Estimates for ideal, clean interfaces

spinel ZnAl₂S₄(100) with a tetragonal Ca₄As₂O(001) overlayer; ML-r2SCAN+rVV10; work of separation 0.6 J m⁻²
rock-salt LaBi(100) with a hexagonal Co(101̄1) overlayer; ML-r2SCAN+rVV10; work of separation 2.1 J m⁻²
trigonal MgBr₂(0001) with a cubic ScSe(100) overlayer; ML-r2SCAN+rVV10 (remark: this method failed a lab check: work of separation); work of separation 0.3 J m⁻²
orthorhombic RuP₂(010) with a cubic SrTl(110) overlayer; ML-r2SCAN+rVV10 (remark: this method failed a lab check: work of separation); work of separation 1.7 J m⁻²
Fm-3m ScS(100) on P63/mmc Nb4AlC3(0001); ML-r2SCAN+rVV10; work of separation 2.3 J m⁻²
cubic MgSe(100) with a zinc-blende AlSb(100) overlayer; ML-r2SCAN+rVV10; work of separation 0.5 J m⁻²
tetragonal V₈N(100) with a tetragonal Sr₂Nb₅O₉(001) overlayer; ML-r2SCAN+rVV10; work of separation 2.7 J m⁻²
tetragonal AgGaS₂(101) with a cubic BaF₂(110) overlayer; ML-r2SCAN+rVV10; work of separation 0.5 J m⁻²
hexagonal MoS₂(0001) with a L12 CuAu₃(100) overlayer; ML-r2SCAN+rVV10 (remark: this method failed a lab check: work of separation); work of separation 1 J m⁻²
perovskite Ti₃AlC(100) with a cubic Ir₃Ge₇(110) overlayer; ML-r2SCAN+rVV10; work of separation 3 J m⁻²
I4/mmm TiAl3(101) on P63/mmc K3Sb(10-11); ML-r2SCAN+rVV10 (remark: this method failed a lab check: work of separation); work of separation 1 J m⁻²
monoclinic As₂Te₃(100) with a hexagonal Ru(101̄1) overlayer; ML-r2SCAN+rVV10 (remark: this method failed a lab check: work of separation); work of separation 3 J m⁻²
Pnma Pt3Ge2(100) on I-42m Cu2CdSiTe4(110); ML-r2SCAN+rVV10 (remark: this method failed a lab check: work of separation); work of separation 1.7 J m⁻²
orthorhombic YAlO₃(110) with a cubic ScB₁₂(111) overlayer; ML-r2SCAN+rVV10 (remark: this method failed a lab check: work of separation); work of separation 2 J m⁻²
R-3m KPrS2(10-14) on I4/mmm Pr2O2Te(103); ML-r2SCAN+rVV10; work of separation 0.9 J m⁻²
Fm-3m TbTe(100) on Pca21 PtGeSe(010); ML-r2SCAN+rVV10 (remark: this method failed a lab check: work of separation); work of separation 1.3 J m⁻²
Pm-3m YPt3(100) on P63/mmc InGaO3(11-20); ML-r2SCAN+rVV10 (remark: this method failed a lab check: work of separation); work of separation 3.2 J m⁻²
zinc-blende AlSb(110) with a fcc Pt(100) overlayer; ML-r2SCAN+rVV10 (remark: this method failed a lab check: work of separation); work of separation 3.6 J m⁻²
perovskite KMgH₃(100) with an orthorhombic Cs₂S₃(010) overlayer; ML-r2SCAN+rVV10; work of separation 0.4 J m⁻²
tetragonal AlInAs₂(100) [zincblende (110)] with an orthorhombic Sc₂Te₃(001) overlayer; ML-r2SCAN+rVV10; work of separation 1.1 J m⁻²
cubic Si(110) with a tetragonal Dy₂O₂Te(103) overlayer; ML-r2SCAN+rVV10; work of separation 1.5 J m⁻²
I4/mmm In(101) on I4/mcm CuAl2(211); ML-r2SCAN+rVV10; work of separation 1.4 J m⁻²
Sr(111) on MoSi2(101) (molybdenum disilicide structure); ML-r2SCAN+rVV10 (remark: this method has passed no lab check, and failed one on pairs that react); work of separation 2.1 J m⁻²
hexagonal ZrB₂(0001) with a tetragonal Pt₃Ge(112) overlayer; ML-r2SCAN+rVV10; work of separation 4.9 J m⁻²
P21/c Ca3WO6(001) on I-42m Cu2CdSnS4(001); ML-r2SCAN+rVV10; work of separation 1.1 J m⁻²
R-3c PrAlO3(11-20) on Fm-3m HgF2(110); ML-r2SCAN+rVV10; work of separation 2.9 J m⁻²
Fm-3m MgS(100) on P4/mmm TlAlF4(001); ML-r2SCAN+rVV10; work of separation 0.3 J m⁻²
antifluorite K₂Te(111) with a cubic CsF(100) overlayer; ML-r2SCAN+rVV10; work of separation 0.2 J m⁻²
hexagonal InGaO₃(0001) with a bcc Mo(110) overlayer; ML-r2SCAN+rVV10 (remark: this method failed a lab check: work of separation); work of separation 2.4 J m⁻²
orthorhombic InGaN₂(100) [wurtzite (11-20)] with a hexagonal Mo₂GaC(0001) overlayer; ML-r2SCAN+rVV10 (remark: this method failed a lab check: work of separation); work of separation 3.5 J m⁻²
rhombohedral NaLuS₂(0001) with a hexagonal WN(101̄0) overlayer; ML-r2SCAN+rVV10 (remark: this method failed a lab check: work of separation); work of separation 0.5 J m⁻²
Pd(111) on NbB(111) (CrB structure); ML-r2SCAN+rVV10 (remark: this method has passed no lab check, and failed one on pairs that react); work of separation 4.5 J m⁻²